Estimated by a model fitted to DFT

tetragonal AgAlSe2(110)/monoclinic MgMoO4(110) junction | ML-estimated r²SCAN+rVV10 | work of separation: 0.57 J/m²